A fitted model's guesses for known or invented materials (not first-principles results).

ML-r²SCAN+rVV10 gives the (010) surface of H3PS4 (space group Pmn21) an ionization potential of 6.42 eV.
ML-DFT (r2SCAN) predicts that a (01-12) slab of Y$_3$FeO$_6$ (space group No. 148) has an ionization potential of 4.27 eV.
ML-r²SCAN+rVV10 gives a (11-20) slab of ZnHfO$_3$ (space group No. 161) an ionization potential of 6.74 eV.
ML-DFT (r2SCAN) gives a (110) slab of ZnBeS$_2$ (space group No. 26) an ionization potential of 6.54 eV.
ML-DFT (r2SCAN) gives a (100) slab of K$_2$MoO$_2$(O$_2$) (space group No. 15) an ionization potential of 5.69 eV.
ML-DFT (r2SCAN) predicts that a (010) slab of CaMgCuH$_5$ (space group No. 40) has an ionization potential of 4.53 eV.
ML-DFT (r2SCAN) gives a (010) slab of K$_{12}$Nb$_2$Al$_2$Te$_3$S$_3$O$_{18}$ (space group No. 1) an ionization potential of 3.60 eV.
ML-DFT (r2SCAN) predicts that the (110) surface of AgTaO3 (space group C2/m) has an ionization potential of 6.43 eV.
ML-r²SCAN+rVV10 predicts that a (10-2) slab of RbCOF$_3$ (space group No. 14) has an ionization potential of 7.47 eV.
ML-DFT (r2SCAN) predicts that a (110) slab of K$_2$HgSnSe$_4$ (space group No. 121) has an ionization potential of 3.74 eV.
ML-DFT (r2SCAN) predicts that a (111) slab of YPaGe$_2$O$_8$ (space group No. 119) has an ionization potential of 6.66 eV.
ML-DFT (r2SCAN) predicts that a (110) slab of MgGa$_3$SiN$_5$ (space group No. 20) has an ionization potential of 5.56 eV.
ML-DFT (r2SCAN) predicts that a (201) slab of MgTaVIr$_3$Sb$_3$ (space group No. 8) has an ionization potential of 4.19 eV.
ML-DFT (r2SCAN) predicts that a (110) slab of Pb$_2$O$_2$S$_6$ (space group No. 14) has an ionization potential of 5.41 eV.
ML-DFT (r2SCAN) gives a (010) slab of rankinite (Ca$_3$Si$_2$O$_7$) an ionization potential of 5.58 eV.
ML-r²SCAN+U+rVV10 predicts that a (101) slab of Sc$_2$CuO$_2$(O$_2$)$_2$ (space group No. 2) has an ionization potential of 6.78 eV.